Surrogate-model predictions for possibly hypothetical materials.

1. NbPd$_{3}$(112) (I4/mmm) contact on Ba$_{2}$ZrO$_{4}$(001) (I4/mmm): ML-r2SCAN+rVV10 with HSE06 band edges (remark: this method failed a lab check) electron barrier 0.68 eV
2. YSe$_{2}$ [P2$_{1}$/c, no. 14], at 300 K: ML-DFT-r2SCAN isotopically pure lattice thermal conductivity 2.05 W/(m K)
3. MgS$_{1-x}$Te$_{x}$ (x = 0.4375)/Al$_{x}$Ga$_{1-x}$Sb (x = 0.5625) grown on InP$_{0.9375}$Sb$_{0.0625}$(110): ML-HSE06 + spin-orbit coupling (remark: this method failed a lab check) hole barrier from the first layer into the second -1.85 eV
4. HfNb4S8 [P63/mmc], (0001) surface: ML-DFT-r2SCAN work function 3.31 eV
5. AlZn$_{4}$CdAs$_{7}$ [Amm2, no. 38]: ML-r2SCAN+rVV10 formation energy -0.20 eV per atom
6. amorphous Hf96Ge4 oxide: ML-r2SCAN+rVV10 (remark: a learned potential made the glass) density 9.33 g/cm³
7. α-In$_{2}$Se$_{3}$ monolayer (octahedral In down)/Sn(100): ML-r2SCAN+rVV10 with HSE06 band edges (remark: this method failed a lab check) electron barrier -0.46 eV
8. Ni2RuIr [P4/mmm]: ML-DFT-r2SCAN plasma frequency 6.15 eV
9. As$_{16}$Se$_{84}$ glass: an ML model of a learned potential density 4.14 g/cm³
10. SrBrF$_{5}$ [Cm, no. 8]: ML-PBE0 electronic permittivity 2.16
11. AmSb$_{3}$O$_{9}$ [Cmcm, no. 63]: ML-DFT-r2SCAN (remark: without LO-TO splitting) highest zone-center phonon 816 cm⁻¹
12. La3MoRh2Se3O15 [P21/c]: ML-r2SCAN+U+rVV10 bulk modulus 88 GPa
13. MnTiI$_{6}$ [P$\bar{3}$m1, no. 164]: ML-DFT-r2SCAN bulk modulus 10.0 GPa
14. Hf$_{5}$ZnGa$_{2}$ [Cmmm, no. 65]: ML-DFT-r2SCAN predicted band gap 0.00 eV
15. Zr$_{5}$Al$_{3}$C(10$\bar{1}$0) (P6$_{3}$/mcm) deposited on Li$_{3}$Sb(111) (Fm$\bar{3}$m): ML-r2SCAN+rVV10 (remark: this method failed a lab check) work of separation 1.21 J/m²
16. Ba$_{2}$MgBi$_{2}$ [Cmc2$_{1}$, no. 36], substitutional Li on the Mg site: ML-DFT-HSE06 (remark: further charges may be stable) transition level above valence band (0/-1) 0.00 eV